# Predictions of a model fitted to DFT for possibly hypothetical materials (not simulated directly)

Within ML-r²SCAN, the hafnium titanium oxide HfTi3O8 in C2, No. 5 is found to have an electronic contribution to the dielectric constant of 5.94. ZnLu2SiO6 in Cccm, No. 66 was studied in ML-HSE, where its electronic contribution to the dielectric constant equals 3.27. KSrGeTaO6 in F-43m, No. 216 was studied in ML-r²SCAN, where its optical dielectric constant calculated with r2SCAN equals 4.30. Gd2Ge3O9 in P21/m was studied in ML-r²SCANh, where its electronic contribution to the dielectric constant equals 3.42. Within ML-r²SCAN, HgAg2SiTe4 in C2/c, No. 15 is found to have an optical dielectric constant calculated with r2SCAN of 11.6. SrCo2(AsO4)2 in Ibam was studied in ML-HSE, where its electronic contribution to the dielectric constant equals 3.21. Within ML-HSE, the platinum vanadium fluoride PtV5F24 in P-1, No. 2 is found to have an electronic contribution to the dielectric constant of 2.67. WAcO4Br in C2/m, No. 12 was studied in ML-HSE, where its electronic contribution to the dielectric constant equals 3.19. Within ML-r²SCAN, Ba2LaSi3O9F in P21/m, No. 11 is found to have an electronic contribution to the dielectric constant of 2.92. the silver iron aluminum oxide Ag2FeAlO4 in P-3m1, No. 164 was studied in ML-HSE, where its electronic contribution to the dielectric constant equals 5.57. the scandium lutetium oxide ScLuO3 in R-3, No. 148 was studied in ML-HSE, where its electronic contribution to the dielectric constant equals 3.90. Within ML-r²SCAN and r²SCAN+rVV10, the cesium copper sulfide CsCu3S2 in C2/m, No. 12 is found to have an electronic contribution to the dielectric constant of 7.00.